Properties predicted by machine learning for real and hypothetical materials (not calculations)

Formula & Symmetry & System & Method & Remark & Result \\
\hline
TaEr₈Ac₇Te₁₆ & No. 166 & - & ML-r²SCAN+rVV10 & - & compression modulus 61 GPa \\
Mo₂Ta₂S₃ (201̄) surface & No. 12 & - & ML-r²SCAN & - & E_surf 0.64 J m⁻² \\
Ti₂AgLaO₆ & No. 155 & neutral O vacancy (V_O), O-rich chemical potentials & ML-r²SCAN & - & defect formation energy 4.45 eV \\
3C-SiC(110)–Co interface & - & - & ML-r²SCAN with HSE06 band edges & this method failed a lab check & n-type Schottky barrier height 0.62 eV \\
CuLu3As2Te2 & P-4m2 & (114) surface & ML-r²SCAN+rVV10 & - & E_surf 0.81 J m⁻² \\
SnTiF₆ & No. 9 & - & ML-HSE & - & predicted electronic band gap 4.41 eV \\
crystalline W₃Zn electrode on Al₂O₃, interfacial oxygen 2 nm⁻² & - & - & ML-r²SCAN & a learned potential made the glass & ideal work of separation with unrelaxed surfaces 2.30 J m⁻² \\
V₅Ag₈Na₂Rb₃K₂O₂₀ & No. 121 & - & ML-r²SCAN+rVV10 & - & effective mass of electrons 1.27 m_e \\
Na4Mg2Tl3Cu3F18 & P21 & - & ML-r²SCAN & - & predicted electronic band gap 1.00 eV \\
BeCo₂Fe & No. 119 & - & ML-r²SCAN, from the Fermi surface & - & mean intraband plasma frequency 6.23 eV \\
Y2CuNiO5 & P2/c & (10-1) surface & ML-r²SCAN+U & - & ionization potential 5.09 eV \\
BiSnMn₃ & No. 166 & - & ML-r²SCAN & - & formation energy 0.03 eV/atom \\
Mg4RhPt & P4/mcc & - & ML-r²SCAN & - & compression modulus 81 GPa \\
GaVO4 & P-1 & (1-10) surface & an ML model of the study of adsorption in HSE06+D4 (starting from r²SCAN's structures) & - & NH₃ adsorption energy (HSE06+D4) -1.60 eV \\
TlBiHf2(BO3)4 & R-3 & - & ML-r²SCAN & - & effective mass of electrons 1.25 m_e \\
Se₀.₄₄P₀.₃₉S₀.₁₇ glass & - & - & ML-r²SCAN+rVV10 & a learned potential made the glass & tensile modulus 14.5 GPa \\
Ni₂BaO₃ & No. 71 & - & ML-r²SCAN+U & - & effective mass of electrons 1.29 m_e \\
Au₄Sn₆LaCa₅Ba₄ & No. 1 & - & ML-r²SCAN & - & elastic shear modulus 20.9 GPa \\
santarosaite (CuB₂O₄) & - & (001) surface & ML-RPBE & - & RPBE-calculated hydrogen adsorption energy ΔE_H* -0.87 eV \\
c-BN(001)–PtPb₄ interface & - & - & ML-r²SCAN with HSE06 band edges & this method failed a lab check & n-type Schottky barrier height 3.07 eV \\
Sc₅CaS₆ & No. 55 & - & ML-r²SCAN+rVV10 & - & predicted electronic band gap 0.00 eV \\
amorphous Si64N36 at 2.971 g/cm³ & - & - & ML-r²SCAN+rVV10 & a learned potential made the glass & formation energy per atom -0.50 eV/atom \\
PtBiTe (112̄) surface & No. 11 & - & an ML model of the study of adsorption in HSE06 (starting from r²SCAN+rVV10's structures) & - & hydrogen adsorption energy calculated with the HSE06 hybrid functional -0.08 eV \\
ScAsO₄ & No. 141 & Br replacing O (Br_O), growth conditions most conducive to defect formation & ML-r²SCAN with HSE06 band edges & further charges may be stable & formation energy for E_F in the middle of the band gap 3.13 eV \\
RaY4Si5O17 & P21/m & Ra on Y's site & ML-HSE & further charges may be stable & (-/0) charge transition level above the VBM 0.93 eV \\
CrMgO₄ (110) surface & No. 82 & - & ML-r²SCAN & - & ionization potential 8.36 eV \\
CoNi₁₆Si₇O₃₂ & No. 8 & - & ML-r²SCAN, with HSE06's ε∞ & - & ε(0) 8.3 \\
RhTl₂Te₃O₁₂ & No. 166 & - & ML-HSE & - & predicted electronic band gap 1.19 eV \\
ordered inverse spinel TiZn₂O₄ & - & interstitial Cu atom (Cuᵢ) & ML-r²SCAN with HSE06 band edges & further charges may be stable & (0/+) charge transition level above the VBM 3.61 eV \\
Ba₀.₅Sr₀.₅HfO₃/BaSnO₃ heterojunction, coherently strained to (001)-oriented PrInO₃ & - & - & an ML model of a dielectric-dependent hybrid+SOC & this method failed a lab check & conduction-band offset (BaSnO₃ minus Ba₀.₅Sr₀.₅HfO₃) -2.91 eV \\
HgTlPF₆ & No. 8 & - & ML-r²SCAN+rVV10 & - & formation energy -2.39 eV/atom \\
Pt(001) deposited on Ta₂Si(112) & - & - & ML-r²SCAN+rVV10 & this method failed a lab check & ideal work of separation (W_sep) 5.48 J m⁻² \\